A fitted model's guesses for real and hypothetical materials.

ML-GW (G0W0@r2SCAN) gives barium orthotitanate (space group I4/mmm) an estimated band gap E_g of 3.78 eV.